Estimates for ideal, clean interfaces

Compound, Theory, Remark, Work of separation [J/m^2]
P63/mmc Ta2AlC(0001) on Pm-3m YAg(100), ML-estimated r²SCAN+rVV10, -, 3.63
rhombohedral alumina (0001)/potassium hexafluorosilicate (111), ML-estimated r²SCAN+rVV10, -, 0.87
YPt₃ (100)/SiC₂N₄ (100), ML-estimated r²SCAN+rVV10, this method failed a lab check: work of separation, 1.83
TiPtSn (100)/LiAlSi (110), ML-estimated r²SCAN+rVV10, -, 2.09
lead (100)/potassium niobate (100), ML-estimated r²SCAN+rVV10, this method failed a lab check: work of separation, 0.26
Fm-3m CaF2(111) on R-3 MnTiO3(01-12), ML-estimated r²SCAN+rVV10, -, 0.9
LiC (011)/sodium bromide (100), ML-estimated r²SCAN+rVV10, -, 0.28
tantalum nitride (11-20) (P-62m)/BaMoO₃ (100), ML-estimated r²SCAN+rVV10, -, 2.2
tantalum carbide (100)/germanium (110), ML-estimated r²SCAN+rVV10, this method failed a lab check: work of separation, 1.37
cobalt aluminide (110)/Ti-terminated Ti₂AlN (0001) stack, ML-estimated r²SCAN+rVV10, "this method has passed no lab check, and failed one on pairs that react", 5.04
Fd-3m MgCu2(111) on Fm-3m NiSi2(111), ML-estimated r²SCAN+rVV10, -, 2.79
MnIr (101)/niobium (100), ML-estimated r²SCAN+rVV10, -, 4.24
Pm-3m YbPd(110) on Immm Rb2PtS2(001), ML-estimated r²SCAN+rVV10, this method failed a lab check: work of separation, 0.86
tantalum disulfide (0001)/InGaO₃ (10-10), ML-estimated r²SCAN+rVV10, this method failed a lab check: work of separation, 0.38
PtTe (0001)/copper aluminum diselenide (110), ML-estimated r²SCAN+rVV10, this method failed a lab check: work of separation, 0.3
P6/mmm ScB2(11-20) on Fm-3m LiBr(100), ML-estimated r²SCAN+rVV10, this method failed a lab check: work of separation, 0.57